Surrogate-model predictions (not simulated directly).

1. hexagonal LaRu₂(101̄1) surface [#191]: ML-r2SCAN+rVV10 work function 3.43 eV
2. triclinic CdBe₇Te₈ [#1]: ML-DFT-HSE06 predicted band gap 2.67 eV
3. tetragonal FrK₂Mg₂F₇ [#139]: ML-DFT-r2SCAN hole mass 7.4 m_e
4. monoclinic Mg₂NbSe₆(2 0 1̄) surface [#12]: ML-r2SCAN+rVV10 work function 5.71 eV
5. Al₁₅Ni₂₃Ta₆₂ glass: ML-DFT-r2SCAN (remark: a learned potential made the glass) density 13.51 g/cm³
6. tetragonal InGaAs₂ [#115], hydrogen in an interstitial position (Hᵢ): ML-DD-RSH-CAM (remark: further charges may be stable) transition level above valence band (+1/0) 0.77 eV
7. monoclinic NaPu₅S₈ [#10]: ML-DFT-r2SCAN predicted band gap 0.05 eV
8. triclinic HgIn₁₅O₂₄ [#1]: ML-r2SCAN+U (remark: without LO-TO splitting) highest zone-center phonon 650 cm-1